Machine-learning estimates, not calculations

| Crystal | Case | Functional | Remark | (2+/+) CTL above the VBM [eV] |
|---|---|---|---|---|
| baddeleyite-type HfO2 | silicon dopant on a hafnium site neighboring a boron dopant on a hafnium site (Si(Hf)–B(Hf)) | ML-predicted HSE06 hybrid DFT | shallow levels aren't counted | 0.5 |